VP deposited on c-BN(001) | ML-DFT-r2SCAN | interfacial energy 4.10 J/m²
cubic HfTiFeCo [F4̄3m] | ML-DFT-r2SCAN | Drude plasma frequency 4.43 eV